Note: every value here is a machine-learned estimate of the named method's result; none was calculated or measured. Some random noise has been added.

The entry for the Pt(111)/α-cristobalite-type SiO2(001) boundary decorated with N at a dose of 9.0e14 cm^-2 (remark: not checked against measurements) records the ML-predicted r2SCAN relaxed film-substrate work of separation as 0.31 J/m².
With the ML-predicted HSE06 functional, the incremental binding energy (separate cluster and interstitial minus the combined complex, all neutral) for the SeV cluster in silicon after capturing interstitial Cr works out to 2.3 eV.
The short answer is that the ML-predicted r2SCAN segregation energy per dopant atom for Ta3Au on Si(110) with W at an interstitial site at the interface (remark: an idealized interface) is -3.56 eV.
In this work, the relaxed interfacial work of separation for a film of Ca(111) on N-ended ε-Fe2N-type Ta2N(11-21) with 2.0 atoms/nm² of B at the interface (remark: this method has passed no lab check, and failed one on pairs that react) at the ML-predicted r2SCAN+rVV10 level is 2.29 J/m².
The value we adopt for the ML-predicted r2SCAN minimum segregation energy (interface minus semiconductor interior, at the most favourable site) of Mg substituting for Ge at the plane of contact between ErSi (CrB type) and Ge(110) (remark: an idealized interface) is -1.5 eV.
Going by ML-predicted HSE06, the vacancy-dopant cluster binding energy (amount by which the neutral cluster lies below all its isolated neutral parts) for the vacancy-dopant cluster B3V in Ge should be 0.62 eV.
Next is the N_Si substitutional defect sitting between the Rh2Ge film and the Si(001) surface (remark: an idealized interface), where ML-predicted r2SCAN puts the minimum segregation energy (interface minus semiconductor interior, at the most favourable site) at -1.99 eV.
The ML-predicted HSE06 data give the pair binding energy (energy of the isolated neutral defects minus that of the neutral pair) for the W interstitial as a nearest neighbour of P occupying one O site in InGaZnO4 (P2/m) as 3.05 eV.
We report the ML-predicted r2SCAN+rVV10 work of separation (relaxed, with the impurity staying on whichever surface gives the lower energy) for the Bi(0001)/YOF(0001) (rhombohedral oxyfluoride structure) stack with Cl at a dose of 3.6e14 cm^-2 between the layers (remark: this method failed a lab check: a work of adhesion's change between two substrates) as 0.3 J/m2.
With the ML-predicted r2SCAN functional, the interface segregation energy (referenced to the dopant inside the semiconductor, negative if the best interface site attracts it) for Se occupying one Si site at the interface between Sc5Si3 (Mn5Si3 type) and Si(111) (remark: an idealized interface) works out to -3.84 eV.
ML-predicted HSE06 predicts the interstitial-to-cluster binding energy for a single Na interstitial added to the Ga2V cluster in silicon (remark: all defects neutral) to be 2.4 eV.
The predicted binding energy (separated minus paired, all defects neutral) for a defect pair in germanium with interstitial Ta next to one O atom in place of a host Ge atom, using ML-predicted HSE06, is 3.08 eV.
Modelling the Ga_Si substitutional defect at the interface that Si(001) forms with amorphous HfO2 (remark: an idealized interface; a learned potential made the glass) with ML-predicted r2SCAN, one finds that the dopant segregation energy (best interface site relative to the semiconductor interior, negative if the interface is preferred) is about 0.0 eV.
Going by ML-predicted HSE06, the pair binding energy (energy of the isolated neutral defects minus that of the neutral pair) for an empty Ti lattice site as a nearest neighbour of substitutional Li on the Ti site in anatase TiO2 should be -0.6 eV.
